Rough figures, taken from calculations and perturbed at random

Q: What does approximate HSE06 hybrid DFT give for the H-vacancy pair (H_{i}–V_{O}) in cuprous oxide (Pn-3m)?
A: The pair binding energy (neutral pair from neutral constituents, energy cost of separating the pair) is 0.56 eV.

Q: What does approximate HSE06 hybrid DFT give for Al on Si's site next to C on Si's site in 4H-SiC (P63mc)?
A: The pair binding energy (neutral pair from neutral constituents, energy cost of separating the pair) is 0.07 eV.